# Machine-learning estimates for possibly hypothetical materials (not simulated directly)

Calculations on HfTa2O7 in Pnma, orthorhombic with ML-r2SCAN meta-GGA yield a highest longitudinal-optic (LO) polar mode frequency of 913 cm-1. Calculations on Y2TeSeS in C2/m, monoclinic with ML-r²SCAN and r²SCAN+rVV10 yield a highest longitudinal-optic (LO) polar mode frequency of 340 cm-1. With ML-r²SCAN and HSE06, we obtain for Cu2ZnF6 in Pnnm a highest longitudinal-optic (LO) polar mode frequency of 572 cm-1. With ML-r2SCAN meta-GGA, we obtain for Ga-jadeite (NaGaSi2O6) a highest longitudinal-optic (LO) polar mode frequency of 1154 cm-1. With ML-r²SCAN and r²SCAN+rVV10, we obtain for Ga2Hg3Bi4O12 in P-31c, trigonal a highest longitudinal-optic (LO) polar mode frequency of 681 cm-1. Calculations on Ba9Sc12Te3O25 in P4/mmm, tetragonal with ML-r2SCAN meta-GGA yield a highest longitudinal-optic (LO) polar mode frequency of 783 cm-1. Calculations on BaRa2Zn3O6 in Cc, monoclinic with ML-r2SCAN meta-GGA yield a highest longitudinal-optic (LO) polar mode frequency of 627 cm-1. Calculations on Li2NiO4 in I41/a, tetragonal with ML-r²SCAN+U and HSE06 yield a highest longitudinal-optic (LO) polar mode frequency of 815 cm-1. Calculations on CaMgFe3F10 in P3m1, trigonal with ML-PBEsol+U yield a highest longitudinal-optic (LO) polar mode frequency of 552 cm-1. With ML-r2SCAN meta-GGA, we obtain for K2Al2Si3O10 in Fdd2 a highest longitudinal-optic (LO) polar mode frequency of 1140 cm-1. Calculations on Nd2Nb2O7Cl2 in C2/m, monoclinic with ML-r2SCAN meta-GGA yield a highest longitudinal-optic (LO) polar mode frequency of 915 cm-1. Calculations on Sr3Mg2Cu2P4 in P-3m1, trigonal with ML-r2SCAN meta-GGA yield a highest longitudinal-optic (LO) polar mode frequency of 366 cm-1. Calculations on RhSi3Te2 in P1 with ML-r2SCAN meta-GGA yield a highest longitudinal-optic (LO) polar mode frequency of 437 cm-1. Calculations on AgInW2O8 in P-1 with ML-r2SCAN meta-GGA yield a highest longitudinal-optic (LO) polar mode frequency of 949 cm-1. With ML-r2SCAN meta-GGA, we obtain for Ba3Ga3SbSi2O14 in P321, trigonal a highest longitudinal-optic (LO) polar mode frequency of 1007 cm-1. With ML-r²SCAN+U and HSE06, we obtain for BaIr2O4 in Pnma, orthorhombic a highest longitudinal-optic (LO) polar mode frequency of 640 cm-1. Calculations on Rb4NaGeH2S2Br5 in P21, monoclinic with ML-r²SCAN and r²SCAN+rVV10 yield a highest longitudinal-optic (LO) polar mode frequency of 2057 cm-1. With ML-r2SCAN meta-GGA, we obtain for K2TlGaSn4 in Cc, monoclinic a highest longitudinal-optic (LO) polar mode frequency of 195 cm-1. With ML-r²SCAN+U, we obtain for Nd2CoAlO6 in R-3, rhombohedral a highest longitudinal-optic (LO) polar mode frequency of 734 cm-1. Calculations on Cu2LaAlSe2Te2 in C2, monoclinic with ML-r2SCAN meta-GGA yield a highest longitudinal-optic (LO) polar mode frequency of 359 cm-1. With ML-r²SCAN+U and PBEsol+U, we obtain for Sc2VO6 in P2/c a highest longitudinal-optic (LO) polar mode frequency of 898 cm-1. With ML-r²SCAN and r²SCAN+rVV10, we obtain for HgSiSe in P3m1, trigonal a highest longitudinal-optic (LO) polar mode frequency of 468 cm-1. Calculations on potassium pyrovanadate (K4V2O7) in P2/m, monoclinic with ML-r²SCAN and HSE06 yield a highest longitudinal-optic (LO) polar mode frequency of 991 cm-1. With ML-r2SCAN meta-GGA, we obtain for K2MoO3(TeO3) in Cmcm a highest longitudinal-optic (LO) polar mode frequency of 936 cm-1.